At the ML-DFT-r2SCAN level, ZrCuAu(110) (I4mm) shows an electron work function of 4.27 eV.
At the ML-DFT-r2SCAN level, MgSc12Ni7Pd14Pt4(100) (P21) shows an electron work function of 4.02 eV.
At the ML-r2SCAN+rVV10 level, SAs4(0001) (R-3m) shows an electron work function of 4.84 eV.
According to ML-DFT-r2SCAN, Ti3NbPd2(101) (P4/mmm) has an electron work function of 3.78 eV.
At the ML-DFT-r2SCAN level, Hf3FeRh2(211) (P4/mmm) shows an electron work function of 3.78 eV.
According to ML-DFT-r2SCAN, Sr5Zr4Bi3Pt2(10-1) (C2) has an electron work function of 2.70 eV.
According to ML-DFT-r2SCAN, ordered HfSb0.5As0.5(21-30) (P63/mmc) has an electron work function of 3.91 eV.
At the ML-DFT-r2SCAN level, NbNi5Te2(001) (I4/mmm) shows an electron work function of 4.31 eV.